Approximate values from a learned model for possibly hypothetical materials (not simulated directly).

Formula  Space group  System  Method  Result
calcium neodymium indium chloride (Ca₆Nd₃In₄Cl₂₅)  F4̄3m  -  ML-r2SCAN+rVV10 and r2SCAN  sum of IR intensities 6939 km/mol
IrAsGe  I4/mmm  -  ML-DFT-r2SCAN  bulk resistivity times mean free path along the axis where the product is largest 30.1 ×10⁻¹⁶ Ω m²
K4MgU3N8  R-3m  -  ML-DFT-r2SCAN  predicted smallest direct gap 1.43 eV
Y₄Cu₇Sn₆ intermetallic  Im3̄m  -  ML-DFT-r2SCAN  E_form (SOC) -0.44 eV per atom
magnesium vanadium gallium nitride (Mg₂VGa₂N₅)  Pca2₁  temperature: 300 K  ML-DFT-r2SCAN  frequency at 90% cumulative lattice thermal conductivity 180 cm⁻¹
Nd₅Ir₃ intermetallic  P4/ncc  -  ML-DFT-r2SCAN  elastic tensor component C44 21.5 GPa
zirconium platinum germanide (ZrPtGe)  Pnma  -  ML-DFT-r2SCAN  atomization energy per atom with SOC 5.91 eV per atom
SnPo2Bi2Te8As2  Pnma  at 300 K  ML-r2SCAN+rVV10  constant-volume heat capacity 1.21 MJ/(m³ K)
strontium calcium bismuth oxide (SrCaBi₄O₈)  R3m  -  ML-r2SCAN shifted to the HSE06 gap  refractive index n in the crystallographic c direction at λ = 589 nm 2.38
GaAs₀.₇₅Sb₀.₂₅/Si₀.₅Ge₀.₅ heterojunction on GaAs(001)  -  -  ML-HSE06+SOC  predicted energy gap of the second layer 0.89 eV
copper zinc gallium sulfide (Cu₃Zn₂Ga₃S₈)  P4̄  -  ML-DFT-r2SCAN  zero-point energy (ZPE) 40.0 meV atom⁻¹
HfSn₂ intermetallic  Fddd  -  ML-DFT-r2SCAN  lowest plasmon energy ħω_pl 15.5 eV